{"formula": "MnFe6Sn3Rh2", "sg": "Pc, No. 7", "xc": "ML-r2SCAN meta-GGA", "plasma frequency [eV]": 3.60}
{"formula": "InTeCu2As4", "sg": "P4mm", "xc": "ML-r2SCAN meta-GGA", "plasma frequency [eV]": 4.70}
{"formula": "Y2NiRuGa", "sg": "Imm2, No. 44", "xc": "ML-r2SCAN meta-GGA", "plasma frequency [eV]": 3.58}
{"formula": "Ba3ZnIn7Ge4Rh4", "sg": "P4/mmm, No. 123", "xc": "ML-r2SCAN meta-GGA", "plasma frequency [eV]": 3.46}